{"compound": "Na2Mg(SO4)2·16H2O", "space_group": "P-1", "method": "ML-r2SCAN+rVV10", "bulk modulus [GPa]": 30}
{"compound": "CaB4S7", "space_group": "Pmn21", "system": "N on S's site", "method": "ML-HSE06", "remark": "further charges may be stable", "transition level above valence band (+1/0) [eV]": 0.2}
{"compound": "LaSi/6H-SiC (0001) Schottky junction", "method": "ML-r2SCAN", "interface energy [J/m²]": 1.8}
{"compound": "Be3Sb2P4", "space_group": "P21", "system": "300 K", "method": "ML-r2SCAN+rVV10", "isotopically pure lattice thermal conductivity [W/(m K)]": 23}
{"compound": "Ir2GaGe2", "space_group": "I4/mmm", "method": "ML-PBEsol", "bulk modulus [GPa]": 170}
{"compound": "non-crystalline Al0.52Si0.3P0.18O1.83", "method": "ML-r2SCAN+rVV10", "remark": "a learned potential made the glass", "density [g/cm³]": 2.6}
{"compound": "Bi6ZnO7(VO4)2", "space_group": "C2", "system": "point defect Vac_{Bi}, at the allowed chemical potentials that minimize its formation energy", "method": "ML-r2SCAN with HSE06 band edges", "remark": "further charges may be stable", "formation energy with Fermi level in mid gap [eV]": 2.2}
{"compound": "BaPt2Al", "space_group": "Pnma", "method": "ML-r2SCAN", "shear modulus [GPa]": 24}